A fitted model's guesses for possibly hypothetical materials:

ML-r2SCAN+rVV10 run on P6/mmm ZrB2(11-20) on P-3m1 SrMg2Bi2(0001) (remark: this method failed a lab check) finished: work of separation = 1.92 J/m²
ML-r2SCAN run on Cd2Ce (P6/mmm, No. 191), Cd_Ce–Ce_Cd double antisite, charge: 0 finished: energy to exchange two nearby atoms = 1.68 eV
ML-r2SCAN with HSE06 band edges run on tricalcium aluminate (I4/mmm, No. 139), Ca antisite on the Al site (remark: further charges may be stable) finished: transition level above valence band (0/-1) = 0.88 eV
ML-r2SCAN+U run on Fe3CrO6 (I-4m2), (001) surface finished: surface energy = 1.20 J/m2
ML-r2SCAN+rVV10 with HSE06 band edges run on cubic Li2AgSb(110) contacted by B2 PrMg(111) (remark: this method failed a lab check; 4f levels left out) finished: electron barrier = 0.76 eV
ML-r2SCAN+rVV10 run on Sn5TeSe4 (I4) finished: electron effective mass = 0.195 m_e
ML-r2SCAN+rVV10 with HSE06 band edges run on monoclinic hafnium oxide (111) contacted by CsCl-type TbZn(110) (remark: this method failed a lab check; 4f levels left out) finished: electron barrier = 1.06 eV
ML-r2SCAN run on Co3Cu4Ni3 (Im-3m, No. 229) finished: estimated band gap = 0.00 eV
ML-r2SCAN+U run on CaF6LiY (P4_2nm, No. 102) finished: bulk modulus = 63 GPa
ML-HSE06 + spin-orbit coupling run on InxGa1−xAs (x = 0.875)/In0.5Al0.3125Ga0.1875P heterojunction, (001) orientation, at the in-plane lattice constant of In0.25Al0.75As (remark: this method failed a lab check) finished: hole barrier from the first layer into the second = 0.75 eV
ML-HSE06 run on copper gallium sulfide (I-42d, No. 122), Ga antisite on the S site (remark: further charges may be stable) finished: transition level above valence band (0/-1) = 1.58 eV
ML-r2SCAN run on (210)-oriented AuZn surface (P2_13, No. 198) finished: surface energy = 0.98 J/m2